Machine-learning estimates, not calculations

[ML-estimated r2SCAN+rVV10] MoB2(10-11) [R-3m]/PtSi(100) [Pnma] junction: ideal work of separation = 3.76 J/m²
[ML-estimated r2SCAN+rVV10] Pnma Nb2C(201) on 6H SiC(10-10) (remark: this method failed a lab check: work of separation): ideal work of separation = 4.46 J/m²
[ML-estimated r2SCAN+rVV10] Ni(111)/Zr-terminated Zr2SnC(0001) stack (remark: this method has passed no lab check, and failed one on pairs that react): ideal work of separation = 4.82 J/m²
[ML-estimated r2SCAN+rVV10] Immm CsS(010) on P63/mmc Na3P(10-10): ideal work of separation = 0.34 J/m²
[ML-estimated r2SCAN+rVV10] P-62m CaAgAs(10-10) on I41/amd LuVO4(100): ideal work of separation = 0.85 J/m²
[ML-estimated r2SCAN+rVV10] Ti6O(0001) [P-31c]/FePt(001) [P4/mmm] junction: ideal work of separation = 5.72 J/m²
[ML-estimated r2SCAN+rVV10] Pm-3n V3Sn(110) on Fm-3m Rb2Se(110) (remark: this method failed a lab check: work of separation): ideal work of separation = 1.08 J/m²
[ML-estimated r2SCAN+rVV10] P63/mmc Ti3Al(0001) on Pca21 HfO2(210) (remark: this method failed a lab check: work of separation): ideal work of separation = 2.2 J/m²
[ML-estimated r2SCAN+rVV10] Fm-3m NiSi2(110) on Pnma PtGe(001): ideal work of separation = 2.02 J/m²
[ML-estimated r2SCAN+rVV10] F-43m GaN(110) on Fm-3m LiBr(110): ideal work of separation = 0.75 J/m²
[ML-estimated r2SCAN+rVV10] Ti(10-11) [P6_3/mmc]/K2Pt(110) [Fm-3m] junction (remark: this method failed a lab check: work of separation): ideal work of separation = 2.07 J/m²
[ML-estimated r2SCAN+rVV10] TaB2(0001) [P6/mmm]/MoP(10-10) [P-6m2] junction: ideal work of separation = 4.57 J/m²
[ML-estimated r2SCAN+rVV10] TeO3(0001) [R-3c]/SiO2(101) [P4_12_12] junction: ideal work of separation = 2.51 J/m²
[ML-estimated r2SCAN+rVV10] RuB2(110) [Pmmn]/BaMoO3(100) [Pm-3m] junction: ideal work of separation = 2.15 J/m²
[ML-estimated r2SCAN+rVV10] Tm(10-11) [P6_3/mmc]/HfSe2(0001) [P-3m1] junction (remark: this method failed a lab check: work of separation): ideal work of separation = 2.07 J/m²
[ML-estimated r2SCAN+rVV10] K(110)/ZrSi(111) stack (remark: this method has passed no lab check, and failed one on pairs that react): ideal work of separation = 0.93 J/m²
[ML-estimated r2SCAN+rVV10] Cu3Sn(021) [Pmmn]/PrMg(100) [Pm-3m] junction: ideal work of separation = 2.36 J/m²
[ML-estimated r2SCAN+rVV10] Pm-3m TbHg(100) on P4/nmm BiOCl(001) (remark: this method failed a lab check: work of separation): ideal work of separation = 1.94 J/m²
[ML-estimated r2SCAN+rVV10] CdP2(100) [Pna2_1]/CaCl2(110) [Pnnm] junction: ideal work of separation = 0.28 J/m²
[ML-estimated r2SCAN+rVV10] Fm-3m Co(110) on C2/m NbAs2(001): ideal work of separation = 3.41 J/m²
[ML-estimated r2SCAN+rVV10] P-3m1 NiTe2(0001) on P63/mmc Ti2GaN(0001): ideal work of separation = 2.96 J/m²
[ML-estimated r2SCAN+rVV10] Im-3m Na(100) on Pm-3m LaSn3(100): ideal work of separation = 1 J/m²
[ML-estimated r2SCAN+rVV10] LuS(100) [Fm-3m]/Ti3SiC2(0001) [P6_3/mmc] junction: ideal work of separation = 2.72 J/m²
[ML-estimated r2SCAN+rVV10] NbAu2(10-11) [P6/mmm]/Mo3Al2C(110) [P4_132] junction: ideal work of separation = 3.59 J/m²
[ML-estimated r2SCAN+rVV10] I4/mcm Ta2Si(112) on P63/mmc Cd(0001): ideal work of separation = 2.15 J/m²
[ML-estimated r2SCAN+rVV10] SrRuO3(010) [Pnma]/LaMg(100) [Pm-3m] junction: ideal work of separation = 5.74 J/m²
[ML-estimated r2SCAN+rVV10] LaSn3(110) [Pm-3m]/InSb(110) [F-43m] junction (remark: this method failed a lab check: work of separation): ideal work of separation = 1.23 J/m²
[ML-estimated r2SCAN+rVV10] AlInN2(100) [Pmc2_1] [wurtzite (11-20)]/InGaO3(0001) [P6_3/mmc] junction: ideal work of separation = 3.02 J/m²
[ML-estimated r2SCAN+rVV10] Au(001)/PtSi(111) stack (remark: this method has passed no lab check, and failed one on pairs that react): ideal work of separation = 2.35 J/m²
[ML-estimated r2SCAN+rVV10] Cu3Ge(001) [Pmmn]/Pd7Se4(110) [P2_12_12] junction: ideal work of separation = 2.28 J/m²
[ML-estimated r2SCAN+rVV10] PdGe(011) [Pnma]/RuAl(110) [Pm-3m] junction: ideal work of separation = 2.79 J/m²
[ML-estimated r2SCAN+rVV10] Fm-3m Tl2PtCl6(111) on Cccm SrGa2Te4(110): ideal work of separation = 0.41 J/m²